{"formula": "Al3Cd3Sb3SeS2", "sg": "P-1", "xc": "ML-HSE", "ε∞": 7.91}
{"formula": "Li2Be(SO4)2", "sg": "C2/c", "xc": "ML-r²SCAN", "ε∞": 2.29}
{"formula": "GdYH2O2", "sg": "P-4m2", "xc": "ML-r²SCAN", "electronic part of the relative permittivity at the r²SCAN level": 4.49}
{"formula": "Sr3Fe3Ge2NbO14", "sg": "P321", "xc": "ML-HSE", "ε∞": 3.63}
{"formula": "YInWO6", "sg": "Pmm2", "xc": "ML-r²SCAN", "electronic part of the relative permittivity at the r²SCAN level": 4.64}
{"formula": "NiMn(PO4)2", "sg": "P2_1/m", "xc": "ML-r2SCAN+U and HSE06", "ε∞": 4.02}
{"formula": "SrYAgS3", "sg": "Cmcm", "xc": "ML-PBEsol+U", "ε∞": 6.31}
{"formula": "Sr2Y2O5", "sg": "P4/mmm", "xc": "ML-HSE", "ε∞": 3.48}
{"formula": "Li8P2Se", "sg": "Immm", "xc": "ML-r²SCAN", "ε∞": 5.74}
{"formula": "Tl2OClF", "sg": "Cmme", "xc": "ML-r²SCAN", "ε∞": 4.43}
{"formula": "LaScInS4", "sg": "P-1", "xc": "ML-r2SCAN and r2SCAN+rVV10", "ε∞": 7.00}
{"formula": "Nb2Mo2O11", "sg": "R-3m", "xc": "ML-r²SCAN", "electronic part of the relative permittivity at the r²SCAN level": 4.68}
{"formula": "HfZr6RuO16", "sg": "C2/c", "xc": "ML-HSE", "ε∞": 4.87}
{"formula": "bismuthyl fluoride", "sg": "R-3", "xc": "ML-r²SCAN", "ε∞": 4.06}
{"formula": "K4CdN2", "sg": "R-3m", "xc": "ML-HSE", "ε∞": 3.82}
{"formula": "Bi2MgPtO6", "sg": "P2_1/c", "xc": "ML-HSE", "ε∞": 6.07}
{"formula": "AgHg2AsO4", "sg": "Pbam", "xc": "ML-HSE", "ε∞": 4.62}
{"formula": "Ga16Ni7Se31", "sg": "P4/n", "xc": "ML-HSE", "ε∞": 7.30}
{"formula": "TlGe2I3", "sg": "P-3m1", "xc": "ML-r²SCAN", "electronic part of the relative permittivity at the r²SCAN level": 9.0}
{"formula": "CuRhF6", "sg": "R-3", "xc": "ML-HSE", "ε∞": 9.9}
{"formula": "Tl2Mg2USe6", "sg": "C2/m", "xc": "ML-r²SCAN", "ε∞": 7.62}
{"formula": "Mn3V3ZnO13", "sg": "Fdd2", "xc": "ML-r2SCAN+U and HSE06", "ε∞": 4.69}
{"formula": "Ca2Si5N8", "sg": "Pmn2_1", "xc": "ML-r²SCAN", "ε∞": 4.17}
{"formula": "CeTaO4", "sg": "P21/c", "xc": "ML-r2SCANh", "ε∞": 4.60}